Estimates, from a fitted model

For each compound: ML-estimated modulus of compression [GPa]; ML-estimated thermal conductivity [W/(m K)]; ML-estimated characteristic Debye temperature [K]; ML-estimated coefficient of linear thermal expansion [10⁻⁶/K]
Sr2ZrGe2O8 | 92 1.94 392 8.0
PdTa3 | 231 9.2 267 6.9
Li5ScNbVO9 | 84 1.77 556 15.2
Fe0.76Mn0.24 | 141 25.9 447 11.9
HgSe0.53S0.47 | 54 0.87 151 8.0
ScGeRu2 | 213 32.5 441 9.6
SrGeTa2O8 | 94 2.14 399 5.7
SmTbI4 | 21.1 0.75 131 24.0